Machine-learning estimates, not calculations

{"compound": "diamond cubic Si", "space_group": "Fd-3m", "system": "S on Si's site next to interstitial Cr", "method": "surrogate hybrid DFT (HSE06)", "binding energy of the complex for neutral pair from neutral constituents (energy cost of separating the pair) [eV]": 1.4}
{"compound": "anatase (TiO2)", "system": "(Al_{Ti} + Ba_{Ti}) complex", "method": "ML-estimated hybrid DFT (HSE06)", "binding energy of the complex for Al_{Ti}[-1] + Ba_{Ti}[-2] -> (Al_{Ti}–Ba_{Ti})[-3] (energy cost of separating the pair) [eV]": 0.14}